Properties predicted by machine learning for possibly hypothetical materials (not simulated directly):

formula; space group; case; functional; remark; result
Pnma LaFeO3(100) on P-4m2 InGaAs2(100) [zincblende (110)]; -; -; ML-r2SCAN+rVV10 with HSE06 band edges; -; valence-band offset (film minus the substrate) -2.5 eV
triclinic Dy₂Se₅O₁₃; P-1, #2; -; ML-r2SCAN+rVV10; -; hole mass 4 m_e
orthorhombic Ga₂EuO₄; Ama2, #40; neutral Eu monovacancy, Eu-rich; ML-r2SCAN; -; E_form 4.1 eV
CsCl-type OsHf; -; -; ML-r2SCAN; -; plasma energy 4.0 eV
IrO₂(100) [P4₂/mnm]/SrAs(10-10) [P-62m] stack; -; -; ML-r2SCAN+rVV10 with HSE06 band edges; this method failed a lab check; n-type Schottky barrier height 0.2 eV
K₀.₅Ag₀.₅Ta₀.₅Nb₀.₅O₃/SrZrO₃ heterojunction grown on Sr₀.₅Pb₀.₅SnO₃(001); -; -; an ML model of a dielectric-dependent hybrid + SOC; this method failed a lab check; valence-band offset (first layer minus the second layer) 0.8 eV
NbCrN in contact with CdZnTe₂(110); -; -; ML-r2SCAN with HSE06 band edges; this method failed a lab check; n-type Schottky barrier height 0.5 eV
non-crystalline SiP (atomic ratio Si:P = 82:18); -; -; ML-r2SCAN; "a learned potential made the glass; the modulus is about 15% above a fully relaxed glass's"; tensile modulus 91 GPa
non-crystalline GeSiAsSb (atomic ratio Ge:Si:As:Sb = 15:23:27:35); -; -; an ML model of a learned potential; -; ρ 5.0 g/cm3
NiHg; P4/mmm; (001) surface; ML-r2SCAN; -; vacuum work function 4.1 eV
orthorhombic SrAsS; Pnna, #52; S monovacancy; ML-r2SCAN+rVV10 with HSE06 band edges; further charges may be stable; (0/-) defect level above the top of the valence band 1.5 eV
GeTe2; P-3m1; -; ML-PBEsol + SOC; -; bulk resistivity at room temperature 34 micro-ohm cm
rhombohedral PbTeF₆; R-3m, #166; -; ML-r2SCAN+U; -; G 15 GPa
CuInGeSe4; I-4; Sn on In's site; ML-r2SCAN+rVV10 with HSE06 band edges; further charges may be stable; (0/-) defect level above the top of the valence band 1.4 eV
monoclinic AlCa₃As₃; C2/c, #15; -; ML-r2SCAN+rVV10; without LO-TO splitting; ω_max(Γ) 366 1/cm
YCuPtS2; Cmc21; (100) surface; ML-r2SCAN; -; vacuum work function 4.5 eV
LaScO3/Ba0.5Sr0.5HfO3 on La0.5Bi0.5ScO3(001); -; -; an ML model of a dielectric-dependent hybrid + SOC; this method failed a lab check; valence-band offset (first layer minus the second layer) 0.5 eV
monoclinic CuMg(10-1) surface; P2₁/m, #11; -; ML-r2SCAN; -; specific surface energy 1.1 J/m²
hexagonal Bi₄InAu₃Ba₂; P6₃/mmc, #194; -; ML-r2SCAN+rVV10; -; estimated band gap 0.0 eV
HgIn(01-12) [R-3m]/ZrMo₂O₈(11-1) [C2/c] stack; -; -; ML-r2SCAN+rVV10 with HSE06 band edges; this method failed a lab check; n-type Schottky barrier height 0.3 eV
Rb2CdGeTe4; Pc; temperature: 300; ML-r2SCAN; -; direction-averaged phonon thermal conductivity of the isotopically pure crystal at 300 K from the Boltzmann transport equation with r2SCAN 0.26 W/(m K)
TiO2-terminated cubic perovskite-type BaTiO₃(001)–Hf(0001) interface; -; -; ML-r2SCAN+rVV10 with HSE06 band edges; -; n-type Schottky barrier height -0.1 eV
a-SiO₂ covered by RhW; -; -; ML-r2SCAN; a learned potential made the glass; W_sep (unrelaxed) 1.0 J/m²
triclinic CuScSe₂; P1, #1; -; ML-r2SCANh; without LO-TO splitting; ω_max(Γ) 281 1/cm
a-SiO₂/a-HfO₂ interface with Bi–La oxide interlayer (cation ratio 75:25); -; -; ML-r2SCAN; "a learned potential made the glass; this method failed a lab check; the HfO2 is largely crystalline"; shift in threshold voltage -0.71 V
amorphous W54Zr27Y19; -; -; ML-r2SCAN; a learned potential made the glass; ρ 11.2 g/cm3
LaAl0.25Y0.75O3/NaSbO3 on GdScO3(001); -; -; an ML model of a dielectric-dependent hybrid + SOC; this method failed a lab check; valence-band offset (first layer minus the second layer) 0.7 eV
Ta6Cr4AsRuW2; P1; -; ML-r2SCAN; -; plasma energy 2.6 eV
non-crystalline GeSe (atomic ratio Ge:Se = 6:94); -; -; an ML model of a learned potential; -; ρ 4.0 g/cm3
MgSO4·4H2O; P21/c; -; ML-r2SCAN+rVV10; -; estimated band gap 6.2 eV
monolayer PdSe2 on Rh(110); -; -; ML-r2SCAN+rVV10; -; Wad (unrelaxed) 3.0 J/m²
orthorhombic Pr₃NS₃(101) surface; Pnma, #62; from the bulk band edges; ML-HSE06; 4f levels left out; valence band maximum below the vacuum level 5.6 eV